{"compound": "β-Ga1.25Al0.75O3/β-YGaO3 interface, coherently strained to (001)-oriented β-Ga2O3", "method": "an ML model of a dielectric-dependent hybrid+SOC", "remark": "this method failed a lab check", "hole barrier from the first layer into the second [eV]": -0.02}
{"compound": "BaRu2P2", "space_group": "I4/mmm, tetragonal", "system": "(001) surface plane", "method": "an ML model of the study of adsorption in HSE06+D4 (starting from r²SCAN's structures)", "adsorption energy of S by HSE06+D4 [eV]": -1.80}